Rough figures, taken from calculations and perturbed at random

ZB InP, magnesium–phosphorus complex (MgIn–PIn) / approximate DFT-HSE06 / (+/0) charge transition level above the VBM 1.11 eV